# Properties predicted by machine learning for possibly hypothetical materials

At the ML-r2SCAN level, Cd3(SeO3)2Cl2 (space group C2/m) shows an electronic permittivity of 3.5.
At the ML-HSE06, on the structure from r²SCAN level, KCaBO3 (space group C2/c) shows an electronic permittivity of 2.6.
At the ML-r2SCAN level, CaB4S7 (space group Pmn21) shows an electronic permittivity of 5.9.
At the ML-HSE06 level, Sn2Mg3Eu8Se12S (space group P21/c) shows an electronic permittivity of 6.7.